Neural-network predictions for real and hypothetical materials.

Calculations on Ti4RuAg [P4/mmm] with ML-r2SCAN yield an imaginary part of the interband dielectric function at 3 eV of 16.6.
With ML-r2SCAN, we obtain for Ba8IrPt2In [P2/m] an imaginary part of the interband dielectric function at 3 eV of 5.30.
Calculations on Mn2PTe [R-3m] with ML-r2SCAN yield an imaginary part of the interband dielectric function at 3 eV of 10.0.
With ML-r2SCAN, we obtain for In4Pd2Zn [Ibam] an imaginary part of the interband dielectric function at 3 eV of 9.0.
With ML-r2SCAN, we obtain for SrCa2Ag2 [P4/mbm] an imaginary part of the interband dielectric function at 3 eV of 2.79.
With ML-r2SCAN, we obtain for Er21Os8C12Al7 [Fm-3m] an imaginary part of the interband dielectric function at 3 eV of 12.2.
Calculations on Rh2Os3Zn2 [C2/m] with ML-r2SCAN yield an imaginary part of the interband dielectric function at 3 eV of 23.6.
Calculations on La2Pd3AgC4 [P-4m2] with ML-r2SCAN yield an imaginary part of the interband dielectric function at 3 eV of 9.0.
Calculations on Ca3Ni4P2 [Pccn] with ML-r2SCAN yield an imaginary part of the interband dielectric function at 3 eV of 7.52.
Calculations on V16CrNi3 [C2/m] with ML-r2SCAN yield an imaginary part of the interband dielectric function at 3 eV of 21.5.
Calculations on Y3Pt3Ni [Imm2] with ML-r2SCAN yield an imaginary part of the interband dielectric function at 3 eV of 12.5.
Calculations on LaNiCu3 [P3m1] with ML-r2SCAN yield an imaginary part of the interband dielectric function at 3 eV of 10.8.
Calculations on Pd2AgAu9 [P4/mmm] with ML-r2SCAN yield an imaginary part of the interband dielectric function at 3 eV of 8.9.
With ML-r2SCAN, we obtain for Ba21Fe8C12Bi7 [P4] an imaginary part of the interband dielectric function at 3 eV of 9.3.
Calculations on Ca6Y4Sn9 [C222] with ML-r2SCAN yield an imaginary part of the interband dielectric function at 3 eV of 13.6.
Calculations on Hf2Nb4In6Cu3Sn3 [P4mm] with ML-r2SCAN yield an imaginary part of the interband dielectric function at 3 eV of 20.0.
Calculations on FeNb2 [Pmmn] with ML-r2SCAN yield an imaginary part of the interband dielectric function at 3 eV of 20.7.
Calculations on Li10Ca5Zr6Se6 [Immm] with ML-r2SCAN yield an imaginary part of the interband dielectric function at 3 eV of 6.13.
With ML-r2SCAN, we obtain for Ta3PdAl2C [Fd-3m] an imaginary part of the interband dielectric function at 3 eV of 13.6.
Calculations on LaSn4Cu5 [P4/mmm] with ML-r2SCAN yield an imaginary part of the interband dielectric function at 3 eV of 12.9.
With ML-r2SCAN, we obtain for Y3Al6Si4Tc3Ag2 [C2] an imaginary part of the interband dielectric function at 3 eV of 15.3.
With ML-r2SCAN, we obtain for Hf2IrZn3 [R-3m] an imaginary part of the interband dielectric function at 3 eV of 11.6.
Calculations on Pd2RuSn2 [C2/m] with ML-r2SCAN yield an imaginary part of the interband dielectric function at 3 eV of 12.0.
Calculations on ReTiC [P2/m] with ML-r2SCAN yield an imaginary part of the interband dielectric function at 3 eV of 21.0.